# Approximate values from a learned model

[ML-DFT (r2SCAN)] LaCoAsO6 (P21/c), temperature: 300: Tr(κ_L)/3 of the isotopically pure material at 300 K (BTE, r2SCAN functional) = 5 W/mK
[ML-r2SCAN+rVV10] TlSrLaCuO5 (P4mm) (remark: without LO-TO splitting): top zone-centre optical mode = 602 cm-1